formula  symmetry  system  theory  remark  transition level above valence band (+1/0) [eV]
Ag2 Mo1 O5  C2/c, no. 15  C_O defect  ML-HSE06  further charges may be stable  0.87
S1 Zn1  F-43m, no. 216  Sb_S defect  ML-HSE06  further charges may be stable  0.79
Ba1 F6 Sn1  R-3, no. 148  Se_F defect  ML-HSE06  further charges may be stable  3.80
Be1 C1 Mg14 N23 P7  Pmmn, no. 59  V_N defect  ML-HSE06  further charges may be stable  2.92
F6 Mg1 Pd1  R-3, no. 148  F_i defect  ML-r²SCAN with HSE06 band edges  further charges may be stable  0.87
LuAsO4  I41/amd  O vacancy  ML-HSE06  further charges may be stable  1.81
Ca1 Ge1 Na2 O4  Pmn21, no. 31  V_O defect  ML-r²SCAN with HSE06 band edges  further charges may be stable  2.36
Ga2 O3  C2/m, no. 12  Rh_O defect  ML-r²SCAN with HSE06 band edges  further charges may be stable  2.34
Ba3Nb2SiSe5S5  P-4m2  Ba on Se's site  ML-r²SCAN with HSE06 band edges  further charges may be stable  1.34
Mg3Sb2  P-3m1  Eu on Mg's site  ML-r²SCAN+rVV10 with HSE06 band edges  further charges may be stable  0.15
Bi3 In1 Se8 Sn2  C2/m, no. 12  Sr_Sn defect  ML-HSE06  further charges may be stable  0.01
Mg1 Ni2 O3  Imm2, no. 44  Mn_Ni defect  ML-DD-RSH-CAM  further charges may be stable  2.30